Surrogate-model predictions for real and hypothetical materials.

ML-DFT-r2SCAN gives Rb₂NaBiCl₆ [No. 225] a cohesive energy (E_coh) of 3.07 eV/atom.